Machine-learning estimates.

SrSb2O6 (space group P-31m); ML-r2SCAN (remark: without LO-TO splitting); highest phonon wavenumber at q = 0 (without LO–TO splitting) 674 cm^-1
C4H10CaN2O5 (space group P-1); ML-r2SCAN+rVV10; effective mass of electrons 4.9 m_0